Surrogate-model predictions

Q: What does ML-predicted r²SCAN+rVV10 give for Al (100) [Fm-3m] on RuO2 (110) [P42/mnm]?
A: The W_sep is 3.5 J/m2.

Task: estimate the ML-predicted r²SCAN+rVV10 result for Cs2HgO2 (101) [I4/mmm] on CaMg2Sb2 (0001) [P-3m1].
Answer: W_sep 0.79 J/m2

Q: What does ML-predicted r²SCAN+rVV10 give for P6/mmm SrPd5(10-10) on P63/mmc WS2(0001) (remark: this method failed a lab check: work of separation)?
A: The W_sep is 1.11 J/m2.

Q: What does ML-predicted r²SCAN+rVV10 give for LaCuO3 (11-20) [R-3c] on Sc2S3 (001) [Fddd] (remark: this method failed a lab check: work of separation)?
A: The W_sep is 1.63 J/m2.

Task: estimate the ML-predicted r²SCAN+rVV10 result for HoTl (111) [Pm-3m] on ScPt (110) [Pm-3m].
Answer: W_sep 2.24 J/m2

Task: estimate the ML-predicted r²SCAN+rVV10 result for GdTaO4 (010) [P2/c] on Tb2O2Te (103) [I4/mmm].
Answer: W_sep 0.99 J/m2

Task: estimate the ML-predicted r²SCAN+rVV10 result for Y2GeO5 (10-1) [C2/c] on Y2SiO5 (10-1) [C2/c].
Answer: W_sep 2.17 J/m2

Task: estimate the ML-predicted r²SCAN+rVV10 result for SrS (100) [Fm-3m] on DyNiSb (110) [F-43m].
Answer: W_sep 0.84 J/m2

Q: What does ML-predicted r²SCAN+rVV10 give for Mo3Ge (100) [Pm-3n] on TmAu (100) [Pm-3m]?
A: The W_sep is 3.76 J/m2.

Task: estimate the ML-predicted r²SCAN+rVV10 result for Ga(010) on BaO(110) (rock salt structure) (remark: this method failed a lab check: a work of adhesion's change between two substrates).
Answer: W_sep 1.29 J/m2

Q: What does ML-predicted r²SCAN+rVV10 give for MoO2 (001) [P42/mnm] on SrS (100) [Fm-3m] (remark: this method failed a lab check: work of separation)?
A: The W_sep is 0.88 J/m2.

Task: estimate the ML-predicted r²SCAN+rVV10 result for Pm-3m LaMg(110) on Pnma Sr3SiO(001) (remark: this method failed a lab check: work of separation).
Answer: W_sep 0.75 J/m2